Estimates for ideal, clean interfaces

{"formula": "orthorhombic perovskite NaMgF3(001)/monoclinic LaTaO4(100) interface", "xc": "ML-predicted r²SCAN+rVV10", "ideal work of separation (W_sep) [J/m²]": 0.99}